Surrogate-model predictions

ML-estimated r2SCAN+rVV10 run on P21/m TaS3(10-1) on P63/mmc CuS(0001) finished: work of separation = 0.63 J/m²
ML-estimated r2SCAN+rVV10 run on Sr2Ge (001) (Pnma) grown on LaBO3 (100) (Pnma) finished: work of separation = 1.36 J/m²
ML-estimated r2SCAN+rVV10 run on Co2FeAl (100) (Fm-3m) grown on IrO2 (110) (P4_2/mnm) finished: work of separation = 3.47 J/m²
ML-estimated r2SCAN+rVV10 run on P63/mmc Ho(10-10) on Pm-3n W(100) finished: work of separation = 3.9 J/m²
ML-estimated r2SCAN+rVV10 run on Cu3Al (001) (Pmmn) grown on GaN (10-10) (P6_3mc) (remark: this method failed a lab check: work of separation) finished: work of separation = 2.19 J/m²
ML-estimated r2SCAN+rVV10 run on Pnma NiGe(101) on Cmcm Zr3AlN(001) finished: work of separation = 3.28 J/m²
ML-estimated r2SCAN+rVV10 run on La (111) on TiSi-terminated Ti5Si3 (0001) (remark: this method has passed no lab check, and failed one on pairs that react) finished: work of separation = 2.59 J/m²
ML-estimated r2SCAN+rVV10 run on ZnGeN2 (010) (Pna2_1) grown on YTaO4 (001) (P2/c) finished: work of separation = 2.38 J/m²